Machine-learning estimates for real and hypothetical materials:

Within ML-DFT (r2SCAN), Mg2Fe2Sn [Immm] is found to have an ε″ (interband, 3 eV) of 14.3.

Within ML-DFT (r2SCAN), Ag2Mg6As [Cmmm] is found to have an ε″ (interband, 3 eV) of 10.6.

Ca3InRh3 [C2/m] was studied in ML-DFT (r2SCAN), where its ε″ (interband, 3 eV) equals 10.6.

Nd3FeN4 [I-42m] was studied in ML-DFT (r2SCAN), where its ε″ (interband, 3 eV) equals 7.32.

Ca2Ga7N4 [Pmn2_1] was studied in ML-DFT (r2SCAN), where its ε″ (interband, 3 eV) equals 8.9.

In5BiPPt2 [Pmm2] was studied in ML-DFT (r2SCAN), where its ε″ (interband, 3 eV) equals 15.9.

Within ML-DFT (r2SCAN), Rh4Co3Al16 [P4/mmm] is found to have an ε″ (interband, 3 eV) of 13.8.

Within ML-DFT (r2SCAN), Ca8PuNi2Pt4 [Pmm2] is found to have an ε″ (interband, 3 eV) of 8.0.

Sr2LiGa10 [I4/mmm] was studied in ML-DFT (r2SCAN), where its ε″ (interband, 3 eV) equals 20.2.

NiZr2Mo3 [Imma] was studied in ML-DFT (r2SCAN), where its ε″ (interband, 3 eV) equals 20.9.

NaPb3O6 [R3] was studied in ML-DFT (r2SCAN), where its ε″ (interband, 3 eV) equals 3.02.

Within ML-DFT (r2SCAN), BaIr6Si4 [P-6m2] is found to have an ε″ (interband, 3 eV) of 15.7.

BaYRh4Ge4 [Pnn2] was studied in ML-DFT (r2SCAN), where its ε″ (interband, 3 eV) equals 11.5.

Within ML-DFT (r2SCAN), Y4ZnZr2S [P2/m] is found to have an ε″ (interband, 3 eV) of 10.8.

Within ML-DFT (r2SCAN), ScPtGe4 [P6/mmm] is found to have an ε″ (interband, 3 eV) of 17.8.

Within ML-DFT (r2SCAN), Sr2Ni5Si3 [P4/mbm] is found to have an ε″ (interband, 3 eV) of 7.29.

Within ML-DFT (r2SCAN), La3BiO2 [I4/mmm] is found to have an ε″ (interband, 3 eV) of 8.1.

Ca2RhSnN [P4/mmm] was studied in ML-DFT (r2SCAN), where its ε″ (interband, 3 eV) equals 6.23.

Within ML-DFT (r2SCAN), TiRhNbAl [F-43m] is found to have an ε″ (interband, 3 eV) of 21.9.

Within ML-r2SCAN+rVV10, La8VBi3Te4 [Pmn2_1] is found to have an ε″ (interband, 3 eV) of 9.2.

Tb3Pd8Au4 [P6_3mc] was studied in ML-DFT (r2SCAN), where its ε″ (interband, 3 eV) equals 12.5.

Sc6PdSn2 [P-62m] was studied in ML-DFT (r2SCAN), where its ε″ (interband, 3 eV) equals 11.1.

Y6Zr4Fe16Ge12Ir [Cc] was studied in ML-DFT (r2SCAN), where its ε″ (interband, 3 eV) equals 13.8.

WSb [C2/m] was studied in ML-DFT (r2SCAN), where its ε″ (interband, 3 eV) equals 19.2.

La3NO2 [Fddd] was studied in ML-DFT (r2SCAN), where its ε″ (interband, 3 eV) equals 1.27.

Within ML-DFT (r2SCAN), Sc2TiNbO [P4/mmm] is found to have an ε″ (interband, 3 eV) of 12.9.

KScHf3N5 [R3m] was studied in ML-DFT (r2SCAN), where its ε″ (interband, 3 eV) equals 1.93.

Within ML-DFT (r2SCAN), Ca8Zn28Cu3Pd [R3m] is found to have an ε″ (interband, 3 eV) of 8.7.

Eu5In2P6 [Pbam] was studied in ML-r2SCAN+rVV10, where its ε″ (interband, 3 eV) equals 10.3.

Within ML-DFT (r2SCAN), Sr5CaZnSb [I4/mmm] is found to have an ε″ (interband, 3 eV) of 4.94.

CoRuPd [P3m1] was studied in ML-DFT (r2SCAN), where its ε″ (interband, 3 eV) equals 16.6.

Within ML-DFT (r2SCAN), KLaSi [P-1] is found to have an ε″ (interband, 3 eV) of 9.0.